Compound & Space group & Case & Theory & Remark & Result \\
\hline
Ag3Cu3P2S8 & P1 & Ba on Ag's site & an ML model of the study of a defect (r²SCAN, against HSE06's band edges) & further charges may be stable & ΔE$_{f}$ of the defect at midgap under optimal growth conditions for its formation 2.11 eV \\
Fe2 Ga6 La9 Pt3 Rh3 & Cmmm, orthorhombic & - & ML-r²SCAN & - & predicted E$_{g}$ 0.00 eV \\
Ag1 Cd2 Ga1 S4 & I$\bar{4}$2m, tetragonal & (001) facet, from the bulk band edges & ML-HSE & - & VBM depth below vacuum 6.02 eV \\
bilayer of CaCl$_{2}$O$_{4}$ & - & - & ML-r²SCAN+rVV10 & this method failed a lab check & separation work 0.309 J m⁻² \\
amorphous ZrSrHfO$_{x}$ (Zr:Sr:Hf = 81:13:6) & - & - & ML-r²SCAN+rVV10 & a learned potential made the glass & energy of formation ΔE$_{f}$ -3.65 eV atom⁻¹ \\
Ag1 Ca2 F6 & P4$_{2}$/mnm, tetragonal & - & ML-HSE & - & ε$_{inf}$ 2.25 \\
GaSe(0001) [P$\bar{6}$m2]/HfO$_{2}$(011) [Pbca] interface & - & - & ML-r²SCAN+rVV10 with HSE06 band edges & - & hole barrier from GaSe into HfO$_{2}$ 1.64 eV \\
TcH$_{3}$C$_{2}$O$_{2}$Cl$_{2}$ & P$\bar{1}$, triclinic & - & ML-r²SCAN+rVV10 & - & formation energy -0.74 eV atom⁻¹ \\
Mn2 Si1 & Fm$\bar{3}$m, cubic & temperature: 300 & ML-r²SCAN & - & isotope-pure κ$_{ph}$ at room temperature, averaged over directions (BTE, r2SCAN) 24.0 W/m-K \\
ErAuLa & F-43m & - & ML-HSE & 4f levels left out & predicted E$_{g}$ 0.00 eV \\
AlGaN$_{2}$(010) [Pmc2$_{1}$] [wurtzite (10-10)] covered by CoPt(100) [P4/mmm] & - & - & ML-r²SCAN+rVV10 with HSE06 band edges & this method failed a lab check & n-type barrier height 2.28 eV \\
O5 Se2 Y5 & C2/m, monoclinic & (101) facet & ML-RPBE & - & DFT (RPBE) adsorption energy for N* -1.05 eV \\
V (vanadium metal) & I4/mmm, tetragonal & dilute Nb dopant & ML-r²SCAN & - & dissolution energy from the elemental solute 0.28 eV \\
Fe1 Ga1 H2 O4 & Pmn2$_{1}$, orthorhombic & (110) facet & ML-r²SCAN+rVV10 & - & specific surface energy 0.88 J m⁻² \\
Ga2 Ge1 S4 & R$\bar{3}$m, rhombohedral & - & ML-r²SCAN & - & r2SCAN high-frequency relative permittivity 7.43 \\
Al1 C1 La3 S10 Se3 Sm3 & P6$_{3}$, hexagonal & - & ML-r²SCAN & without LO-TO splitting & maximum zone-center phonon frequency (no LO-TO splitting) 778 cm-1 \\